Neural-network predictions for materials that may not exist (not calculations).

compound & symmetry & functional & lowest plasma frequency [eV] \\
\hline
Fe$_{6}$GeB$_{2}$ & I4$_{1}$md, no. 109 & ML-r2SCAN & 3.3 \\
V12Co3Ni & Pmmm & ML-r2SCAN & 2.7 \\